{"compound": "Ba2Pt3CuSn4", "space_group": "P-4m2", "method": "ML-DFT (r2SCAN)", "cohesive energy [eV/atom]": 4.53}
{"compound": "La3AlVS7", "space_group": "P6_3", "method": "ML-DFT (r2SCAN)", "cohesive energy [eV/atom]": 5.51}
{"compound": "La4CoSi", "space_group": "Cmce", "method": "ML-DFT (r2SCAN)", "cohesive energy [eV/atom]": 4.49}
{"compound": "LaTaB4", "space_group": "Pbam", "method": "ML-DFT (r2SCAN)", "cohesive energy [eV/atom]": 6.70}
{"compound": "Sc2CrMo2O12", "space_group": "Fmm2", "method": "ML-r²SCAN+rVV10", "cohesive energy [eV/atom]": 5.96}
{"compound": "AlZnTe2Mo", "space_group": "P-3m1", "method": "ML-r²SCAN+rVV10", "cohesive energy [eV/atom]": 3.55}
{"compound": "Y5TiN4", "space_group": "C2/m", "method": "ML-DFT (r2SCAN)", "cohesive energy [eV/atom]": 5.98}
{"compound": "Ba2Ca4Bi3N2", "space_group": "I4/mmm", "method": "ML-r²SCAN+rVV10", "cohesive energy [eV/atom]": 3.76}